Estimates, from a fitted model

# ML-estimated band gap [eV]; ML-estimated θ_D [K]; ML-estimated optical dielectric constant; ML-estimated formation enthalpy [eV/atom]; ML-estimated thermal conductivity [W/m·K]
BaCa2Se3 = 3.7, 267, 4.93, -2.3, 3.64
AgHg2AlTe4 = 0.70, 153, 9.7, -0.29, 0.71
NbCu3S3.18Se0.82 = 2.4, 284, 5.9, -0.69, 2.95
LaTlSeO = 2.1, 181, 6.9, -2.2, 1.39
Rb0.97Na0.03I = 5.8, 109, 2.62, -1.7, 1.48
SbC3OCsS2F6 = 3.7, 167, 2.71, -1.5, 0.68
Cl3LiNi = 3.5, 248, 3.13, -1.4, 1.88
Pb0.8Sn0.2Se0.96Te0.04 = 0.07, 180, 26.1, -0.47, 1.06
Zn2CdSeO6 = 3.6, 333, 3.37, -1.4, 2.43
ZnTeS3 = 1.9, 232, 7.7, -0.35, 1.13
TiB9H15Ir3 [P-1] = 2.4, 322, 5.3, -0.16, 3.80
Cs3Sb2I6Cl3 = 2.2, 121, 5.0, -1.2, 0.276
EuErCuS2.97O0.03 [Pnma, no. 62] = 1.9, 264, 6.6, -1.9, 1.37
Ge0.62Ba0.38Ce2Te4 [R-3m, no. 166] = 0.8, 191, 11.3, -1.5, 0.59
Ga1.6Cu0.38S2.62 = 2.5, 325, 5.7, -0.9, 3.39
Y0.99Bi0.01VSe2O8 [Aem2, no. 39] = 2.6, 386, 4.79, -2.0, 1.80
Sn0.4Si0.6S2 = 3.0, 237, 5.1, -0.68, 2.44
AgBr0.6Cl0.4 = 2.6, 148, 4.44, -0.56, 0.67
Al16H8I7S12 = 3.2, 219, 4.56, -0.74, 3.25
CON0.25Fe0.75Br = 2.7, 195, 3.54, -0.70, 2.74
KInMo2O6 = 1.2, 465, 5.6, -2.0, 5.5
In0.9Al0.1GaSb2 [F-43m, no. 216] = 0.46, 233, 14.4, -0.17, 5.1
La0.98Cd0.2Fe0.8O3 = 2.2, 432, 5.5, -2.8, 3.75
Ir0.3283Rh0.3417S2 = 1.4, 410, 12.7, -0.51, 8.5